- Fd-3m MgAl2O4(100) on Pm-3m SrTiO3(100): ML-r2SCAN+rVV10 with HSE06 band edges valence offset (film less substrate) -1.38 eV
- Fm-3m HfO2(110) on I-42d CuPN2(100): ML-r2SCAN+rVV10 with HSE06 band edges valence offset (film less substrate) -2.19 eV
- Fdd2 PtF4(100) with a Pnma GeSe(100) overlayer: ML-r2SCAN+rVV10 with HSE06 band edges valence offset (film less substrate) 1.57 eV
- Pmn21 Cu2MgSiS4(110) on P4/nmm BiOF(001): ML-r2SCAN+rVV10 with HSE06 band edges valence offset (film less substrate) 2.70 eV
- P-3m1 Li2CeN2(0001) with a P63mc CdS(11-20) overlayer: ML-r2SCAN+rVV10 with HSE06 band edges valence offset (film less substrate) -1.03 eV
- F-43m Li2AgSb(110) on R-3c Al2O3(01-12): ML-r2SCAN+rVV10 with HSE06 band edges valence offset (film less substrate) 5.20 eV
- Pm-3m ScF3(100) with a F-43m BeSe(110) overlayer: ML-r2SCAN+rVV10 with HSE06 band edges valence offset (film less substrate) 5.71 eV
- R-3m Ba3P2O8(01-15) with a P63mc ZnO(11-20) overlayer: ML-r2SCAN+rVV10 with HSE06 band edges valence offset (film less substrate) 1.06 eV
- I-43d Bi4Ge3O12(110) with a Cmc21 Sr2Nb2O7(010) overlayer: ML-r2SCAN+rVV10 with HSE06 band edges valence offset (film less substrate) -0.73 eV
- P-4m2 Si3Ge(210) [diamond structure (310)] with a R-3 SbI3(0001) overlayer: ML-r2SCAN+rVV10 with HSE06 band edges valence offset (film less substrate) -1.23 eV
- P42/mnm NiF2(100) with a Fm-3m CaTe(100) overlayer: ML-r2SCAN+rVV10 with HSE06 band edges valence offset (film less substrate) 3.49 eV
- P-3m1 MgBr2(0001) with a P63/mmc WS2(0001) overlayer: ML-r2SCAN+rVV10 with HSE06 band edges valence offset (film less substrate) 2.50 eV
- Fm-3m Li2S(111) with a P2/c MgWO4(010) overlayer, fit 2: ML-r2SCAN+rVV10 with HSE06 band edges valence offset (film less substrate) -2.51 eV
- I4/mmm Th2N2Te(101) on P-43m Cu3VS4(100): ML-r2SCAN+rVV10 with HSE06 band edges valence offset (film less substrate) 1.29 eV
- P4/nmm LaCuOSe(100) on F-43m GaP(110): ML-r2SCAN+rVV10 with HSE06 band edges valence offset (film less substrate) 0.21 eV
- F-43m BeS(110) with a Fd-3m La2Zr2O7(110) overlayer: ML-r2SCAN+rVV10 with HSE06 band edges valence offset (film less substrate) -1.18 eV
- R3m InGaZnO4(11-20) with a Fm-3m LiI(100) overlayer: ML-r2SCAN+rVV10 with HSE06 band edges valence offset (film less substrate) 1.39 eV
- P63/mmc Li3P(0001) with a Pnma SrSnO3(001) overlayer: ML-r2SCAN+rVV10 with HSE06 band edges valence offset (film less substrate) -3.02 eV
- R3m Ga3PO7(11-20) with a Pnma SrHfO3(001) overlayer: ML-r2SCAN+rVV10 with HSE06 band edges valence offset (film less substrate) 0.73 eV
- Pbca HfO2(010) with a Pm-3m Na3OCl(100) overlayer: ML-r2SCAN+rVV10 with HSE06 band edges valence offset (film less substrate) 0.42 eV
- Fm-3m Na2Se(111) on C2221 BaNb2O6(021): ML-r2SCAN+rVV10 with HSE06 band edges valence offset (film less substrate) 2.56 eV
- R-3m RbTbS2(10-14) with an I-42m Cu2HgGeS4(001) overlayer: ML-r2SCAN+rVV10 with HSE06 band edges (remark: 4f levels left out) valence offset (film less substrate) 0.57 eV
- I4/mcm SrS2(100) on F-43m GaSb(110): ML-r2SCAN+rVV10 with HSE06 band edges valence offset (film less substrate) -0.92 eV
- Fm-3m MgSe(100) with a P213 FeSi(110) overlayer: ML-r2SCAN+rVV10 with HSE06 band edges valence offset (film less substrate) 0.98 eV
- C2/c BiVO4(010) with a P-3m1 MgO2H2(0001) overlayer: ML-r2SCAN+rVV10 with HSE06 band edges valence offset (film less substrate) 1.04 eV
- P42/mnm MgTa2O6(101) with a P-3m1 MgCl2(0001) overlayer: ML-r2SCAN+rVV10 with HSE06 band edges valence offset (film less substrate) -1.14 eV
- I222 Ag2BaSnS4(100) with a Fm-3m Li2Se(111) overlayer: ML-r2SCAN+rVV10 with HSE06 band edges valence offset (film less substrate) -0.11 eV
- Pca21 HfO2(100) with a P21/c Mg3P2O8(011) overlayer: ML-r2SCAN+rVV10 with HSE06 band edges valence offset (film less substrate) -0.22 eV
- P-3m1 TiS2(0001) on Cmcm BaZnOS(001): ML-r2SCAN+rVV10 with HSE06 band edges valence offset (film less substrate) 0.01 eV
- P63/mmc InSe(0001) with a Fm-3m SrSe(100) overlayer: ML-r2SCAN+rVV10 with HSE06 band edges valence offset (film less substrate) 0.66 eV
- Fm-3m CsBr(110) on P21/c Ca3WO6(010): ML-r2SCAN+rVV10 with HSE06 band edges valence offset (film less substrate) -0.28 eV
- Fm-3m NaI(110) with a R-3m RbLaO2(10-14) overlayer: ML-r2SCAN+rVV10 with HSE06 band edges valence offset (film less substrate) 0.49 eV